# Predictions of a model fitted to DFT for known or invented materials (not first-principles results)

With ML-r2SCAN+rVV10, we obtain for a-Sb12Ge15S51As22 (remark: a learned potential made the glass) a mass per unit volume of 3.54 g/cm³.
With ML-r2SCAN, we obtain for the (10-10) surface of HoN2 (P6/mmm) a specific surface energy of 1.10 J/m2.
With ML-r2SCAN, we obtain for Ca3Au2 (R-3) a bulk elastic modulus of 40.9 GPa.
With ML-r2SCAN, we obtain for Tb2Dy2InCu4Au (I-4m2) a bulk elastic modulus of 85 GPa.